Estimates for ideal, clean interfaces

- hexagonal Hf(10-11)/cubic InP(110) stack: surrogate r²SCAN+rVV10 (remark: this method failed a lab check: work of separation) W_sep 2.67 J/m^2
- cubic Co(100)/monoclinic ScNbO4(110) stack: surrogate r²SCAN+rVV10 (remark: this method failed a lab check: work of separation) W_sep 1.3 J/m^2
- P-4m2 InGaP2(112) [zincblende (110)] on P42/mnm ZnF2(100): surrogate r²SCAN+rVV10 W_sep 0.81 J/m^2
- tetragonal WB(112)/cubic YSe(100) stack: surrogate r²SCAN+rVV10 W_sep 2.09 J/m^2
- cubic Co2FeAl(111)/monoclinic TaSe3(001) stack: surrogate r²SCAN+rVV10 W_sep 2.38 J/m^2
- P-6m2 MoC(11-20) on P-3m1 PtTe2(0001): surrogate r²SCAN+rVV10 W_sep 1.45 J/m^2
- RuSi(110) (caesium chloride structure) covered by Cd(0001): surrogate r²SCAN+rVV10 (remark: this method has passed no lab check, and failed one on pairs that react) W_sep 1.56 J/m^2
- cubic NdMg2(110)/tetragonal AgGaTe2(110) stack: surrogate r²SCAN+rVV10 (remark: this method failed a lab check: work of separation) W_sep 1.72 J/m^2
- rhombohedral InSe(0001)/rhombohedral Sr3P2O8(0001) stack: surrogate r²SCAN+rVV10 W_sep 0.25 J/m^2
- tetragonal Pd4S(001)/rhombohedral InF3(10-11) stack: surrogate r²SCAN+rVV10 (remark: this method failed a lab check: work of separation) W_sep 1.3 J/m^2
- cubic TlCl(110)/monoclinic YTaO4(001) stack: surrogate r²SCAN+rVV10 W_sep 0.66 J/m^2
- cubic HgF2(110)/orthorhombic LaFeO3(100) stack: surrogate r²SCAN+rVV10 W_sep 2.03 J/m^2
- hexagonal Os(10-11)/hexagonal AgCoO2(0001) stack: surrogate r²SCAN+rVV10 (remark: this method failed a lab check: work of separation) W_sep 3.17 J/m^2
- orthorhombic CoB(210)/cubic NdHg(110) stack: surrogate r²SCAN+rVV10 W_sep 2.94 J/m^2
- tetragonal TiAl3(101)/trigonal BaMg2Bi2(10-11) stack: surrogate r²SCAN+rVV10 (remark: this method failed a lab check: work of separation) W_sep 1.25 J/m^2
- GaSe(0001) [P63/mmc]/tetragonal InGaSb2(001) [zincblende (100)] stack: surrogate r²SCAN+rVV10 W_sep 0.21 J/m^2